Surrogate-model predictions

{"compound": "P2_1/c Co2Al9 (011) on Pnma TcP3 (100)", "method": "ML-r2SCAN+rVV10", "remark": "this method failed a lab check: work of separation", "work of separation W_sep [J/m^2]": 2.5}
{"compound": "Pm-3m ZrRu (100) on Pm-3m MgPd (110)", "method": "ML-r2SCAN+rVV10", "work of separation W_sep [J/m^2]": 3.1}
{"compound": "Pm-3m LaB6 (111) on P6_3/mmc La (0001)", "method": "ML-r2SCAN+rVV10", "work of separation W_sep [J/m^2]": 2.2}
{"compound": "P63/mmc Ru(10-10) on Cmcm Hf3AlN(010)", "method": "ML-r2SCAN+rVV10", "work of separation W_sep [J/m^2]": 5.3}
{"compound": "P6_3/mmc Zn (0001) on I4_1/a CaMoO4 (112)", "method": "ML-r2SCAN+rVV10", "remark": "this method failed a lab check: work of separation", "work of separation W_sep [J/m^2]": 0.5}
{"compound": "R3m Sb2TeSe2(0001) on P-3m1 ZrS2(0001)", "method": "ML-r2SCAN+rVV10", "work of separation W_sep [J/m^2]": 0.3}
{"compound": "film of CuAu (101) on Ni2Si (101)", "method": "ML-r2SCAN+rVV10", "remark": "this method has passed no lab check, and failed one on pairs that react", "work of separation W_sep [J/m^2]": 3}
{"compound": "Cmcm BaZnOS (110) on I4_1/amd HfSiO4 (100)", "method": "ML-r2SCAN+rVV10", "work of separation W_sep [J/m^2]": 1.3}
{"compound": "F-43m ZnSe (110) on Fm-3m Na2S (111)", "method": "ML-r2SCAN+rVV10", "work of separation W_sep [J/m^2]": 0.3}
{"compound": "P6_3/mmc Ti2AlC (0001) on Fm-3m PbS (110)", "method": "ML-r2SCAN+rVV10", "remark": "this method failed a lab check: work of separation", "work of separation W_sep [J/m^2]": 2.8}
{"compound": "Fd-3m SrPd2 (100) on I4_1/amd ScVO4 (101)", "method": "ML-r2SCAN+rVV10", "remark": "this method failed a lab check: work of separation", "work of separation W_sep [J/m^2]": 1.8}
{"compound": "P6_3/mmc Co (10-11) on Pnma SrCaSi (001)", "method": "ML-r2SCAN+rVV10", "remark": "this method failed a lab check: work of separation", "work of separation W_sep [J/m^2]": 2.2}